largely disordered LaRe/amorphous HfO₂ gate stack by ML-r2SCAN meta-GGA (remark: a learned potential made the glass; this method failed a lab check) → effective work function 3.34 eV
crystalline NbW on amorphous HfO2 by ML-r2SCAN meta-GGA (remark: a learned potential made the glass; this method failed a lab check) → effective work function 3.86 eV
largely disordered BaW/amorphous ZrO₂ gate stack by ML-r2SCAN meta-GGA (remark: a learned potential made the glass; this method failed a lab check) → effective work function 3.47 eV
crystalline Zr3Mo on amorphous HfO2 by ML-r2SCAN meta-GGA (remark: a learned potential made the glass; this method failed a lab check) → effective work function 3.55 eV
MoTa/amorphous HfSiO₄ gate stack by ML-r2SCAN meta-GGA (remark: a learned potential made the glass; this method failed a lab check) → effective work function 4.14 eV
crystalline ReSb/amorphous ZrO₂ gate stack, with 2 O/nm² at the interface by ML-r2SCAN meta-GGA (remark: a learned potential made the glass; this method failed a lab check) → effective work function 4.61 eV
Rh₃Si/amorphous Al₂O₃ gate stack by ML-r2SCAN meta-GGA (remark: a learned potential made the glass; this method failed a lab check) → effective work function 4.70 eV
AgV on amorphous HfO2 by ML-r2SCAN meta-GGA (remark: a learned potential made the glass; this method failed a lab check) → effective work function 3.84 eV
crystalline ZrInN₂/amorphous ZrO₂ gate stack, with 2 O/nm² at the interface by ML-r2SCAN meta-GGA (remark: a learned potential made the glass; this method failed a lab check) → effective work function 3.87 eV
Ir3Cr on amorphous HfO2 by ML-r2SCAN meta-GGA (remark: a learned potential made the glass; this method failed a lab check) → effective work function 4.58 eV
crystalline Mo₃NbN₄/amorphous HfO₂ gate stack, with 4.5 O/nm² at the interface by ML-r2SCAN meta-GGA (remark: a learned potential made the glass; this method failed a lab check) → effective work function 4.95 eV
Ga₃Y/amorphous HfSiO₄ gate stack by ML-r2SCAN meta-GGA (remark: a learned potential made the glass; this method failed a lab check) → effective work function 3.79 eV
largely disordered PdY on amorphous HfSiO4 by ML-r2SCAN meta-GGA (remark: a learned potential made the glass; this method failed a lab check) → effective work function 3.70 eV
CrPt on amorphous ZrO2 with 4.5 O/nm² between them by ML-r2SCAN meta-GGA (remark: a learned potential made the glass; this method failed a lab check) → effective work function 4.79 eV
PbMo/amorphous SiO₂ gate stack by ML-r2SCAN meta-GGA (remark: a learned potential made the glass; this method failed a lab check) → effective work function 4.00 eV
Sc3Al on amorphous SiO2 by ML-r2SCAN meta-GGA (remark: a learned potential made the glass; this method failed a lab check) → effective work function 3.42 eV
largely disordered MoTl/amorphous HfO₂ gate stack by ML-r2SCAN meta-GGA (remark: a learned potential made the glass; this method failed a lab check) → effective work function 3.98 eV
Os3Ti on amorphous SiO2 by ML-r2SCAN meta-GGA (remark: a learned potential made the glass; this method failed a lab check) → effective work function 4.24 eV
TaSb/amorphous SiO₂ gate stack by ML-r2SCAN meta-GGA (remark: a learned potential made the glass; this method failed a lab check) → effective work function 4.52 eV
Be₃Bi/amorphous HfSiO₄ gate stack by ML-r2SCAN meta-GGA (remark: a learned potential made the glass; this method failed a lab check) → effective work function 4.02 eV
Ru₃Cr/amorphous ZrO₂ gate stack by ML-r2SCAN meta-GGA (remark: a learned potential made the glass; this method failed a lab check) → effective work function 4.35 eV
crystalline TiMo/amorphous Al₂O₃ gate stack by ML-r2SCAN meta-GGA (remark: a learned potential made the glass; this method failed a lab check) → effective work function 4.00 eV
Sc3Tl on amorphous ZrO2 by ML-r2SCAN meta-GGA (remark: a learned potential made the glass; this method failed a lab check) → effective work function 3.60 eV
LuZr/amorphous ZrO₂ gate stack by ML-r2SCAN meta-GGA (remark: a learned potential made the glass; this method failed a lab check) → effective work function 3.61 eV